Rough figures, taken from calculations and perturbed at random

Task: estimate the approximate HSE06 result for nitrogen substituting for oxygen in α-Al2O3.
Answer: E(+3/+2) − E_VBM 1.49 eV

Task: estimate the approximate HSE06 result for Cd on Ga's site next to interstitial Li in wurtzite GaN.
Answer: binding energy (positive if they attract) (Cd_Ga(0) + Li_i(+1) → Cd_Ga–Li_i(+1)) 0.39 eV

Q: What does approximate HSE06 give for the 1NN complex of a vacant Zn site with a vacancy left by a missing Te atom in cubic ZnTe?
A: The position of the 0/-2 level above the VBM is 1.58 eV.

Q: What does approximate HSE06 give for the Ge_Al-H_i complex in wurtzite AlN?
A: The binding energy (positive if they attract) (Ge_Al(+1) + H_i(+1) → Ge_Al–H_i(+2)) is -0.1 eV.

Task: estimate the approximate HSE06 result for a Si atom occupying a Hf site beside Mg substituting for Hf in HfO2 (space group Pca21) (remark: the host may rearrange around Mg_Hf–Si_Hf(0)).
Answer: transition level above valence band (0/-2) 2.11 eV

Q: What does approximate HSE06 give for a complex of silicon replacing a boron atom and an extra, interstitial hydrogen atom in bulk hexagonal BN?
A: The transition level above valence band (+2/0) is 1.57 eV.

Task: estimate the approximate HSE06 result for the nearest-neighbour configuration of B on the Si sublattice and a single C atom replacing Si in zinc-blende SiGe (an ordered alloy) (remark: B_Si–C_Si(-1) can rearrange into a lower defect; B_Si(-1) can rearrange into a lower defect; C_Si(0) can rearrange into a lower defect).
Answer: charge-conserving binding energy for B_Si(-1) + C_Si(0) → B_Si–C_Si(-1) -0.1 eV

Q: What does approximate r2SCAN give for In(i) [+1] in zircon, ZrSiO4?
A: The migration barrier (along [0 0 1]) is 0.22 eV.

Q: What does approximate HSE06 give for a C_i interstitial beside a Sc atom occupying a Si site in 4H-SiC (space group P63mc) (remark: Sc_Si–C_i(+3) can rearrange into a lower defect; Sc_Si–C_i(+3) may not be converged)?
A: The +3/+1 level, VBM-referenced is 0.39 eV.

Task: estimate the approximate HSE06 result for a nearest-neighbor pair of an extra, interstitial H atom and Y on the La site in hexagonal La2O3.
Answer: pair binding energy for a Fermi level at mid-gap 0.18 eV

Task: estimate the approximate HSE06 result for Y at a site normally held by Hf paired with an empty O lattice site at nearest-neighbour distance in zircon-type HfSiO4.
Answer: transition level above valence band (-2/-3) 7.64 eV

Task: estimate the approximate HSE06 result for F on O's site next to a vacancy of O in tetragonal SrTiO3 (space group I4/mcm) (remark: sensitive to the host's soft mode; the perfect host can distort, which the reference lacks).
Answer: energy lowering upon pairing, F_O(+1) + v_O(+2) → F_O–v_O(+3) 0.04 eV

Task: estimate the approximate HSE06 result for arsenic at a silicon site next to a vacant silicon site in diamond cubic Si (space group Fd-3m).
Answer: ε(0/-1) − E_V 0.84 eV

Task: estimate the approximate HSE06 result for Ti at a Ga site in β-Ga2O3 (space group C2/m).
Answer: transition level above valence band (+1/0) 3.52 eV

Task: estimate the approximate HSE06 result for substitutional Ta on the Hf sublattice beside N replacing an O atom in Hf0.5Zr0.5O2 in hafnia's polar orthorhombic form, with Hf and Zr in alternate (001) planes (remark: some electrons of N_O–Ta_Hf(-4) may be the host's own).
Answer: -2/-4 transition level relative to the CBM (downward) 0.63 eV

Task: estimate the approximate HSE06 result for one O atom in place of a host C atom in the first coordination shell of O substituting for C in diamond.
Answer: binding energy of the neutral pair 4.84 eV